Surrogate-model predictions

| Compound | Space group | Case | Functional | Remark | Result |
|---|---|---|---|---|---|
| h-BN | P63/mmc, no. 194 | germanium–carbon complex (GeB–CB) | ML-estimated HSE06 | - | pair binding energy (E_F = E_v + E_g/2, energy cost of separating the pair) 0.35 eV |
| 2H-WSe2 | - | lithium–aluminum complex (Li_i–Al_W) | estimated HSE06 | - | pair binding energy (n-type limit, E_F = E_c, energy cost of separating the pair) 1.29 eV |
| rutile SnO2 | - | nitrogen–magnesium complex (NO–MgSn) | ML-estimated HSE06 | - | pair binding energy ((Mg_Sn-N_O)′′ from Mg_Sn′′ + N_O^{×}, energy cost of separating the pair) -0.08 eV |
| 2H-WS2 | P63/mmc, no. 194 | gallium–cadmium complex (GaW–CdW) | ML-estimated HSE06 | shallow levels aren't counted | (-2/-3) triple acceptor level above the valence band 0.97 eV |
| tetragonal ZrO2 | P42/nmc, no. 137 | hafnium–vacancy pair moving on the zirconium sublattice, charge state -4 | estimated HSE06 | - | migration barrier 3.24 eV |
| α-quartz SiO2 | P3221 | P on Si's site next to interstitial N | ML-predicted HSE06 | shallow levels aren't counted | (+2/+1) double donor level above the valence band 0.98 eV |
| wurtzite GaN | P63mc | Sn on Ga's site next to interstitial Cl | ML-HSE06 | - | pair binding energy (p-type limit, E_F = E_v, energy cost of separating the pair) -0.61 eV |
| HfZrO4 | Pc | Lu on Hf's site next to Y on Zr's site, an ordered alloy | ML-predicted HSE06 | shallow levels aren't counted | (+2/+1) double donor level below the conduction band 5.19 eV |